These calculated values have been blurred a little, so none is exact

- monoclinic hafnium oxide, Ti_Hf-Li_i associate: approximate HSE06 hybrid DFT complex binding energy (positive if bound) for Ti_Hf[-1] + Li_i[+1] → (Ti_Hf–Li_i)[0] 0.86 eV